Output of a DFT surrogate for possibly hypothetical materials (not calculations).

ML-DFT-r2SCAN predicts that PdRhFeTi (space group Pmmm) has a Young's modulus of elasticity of 209 GPa.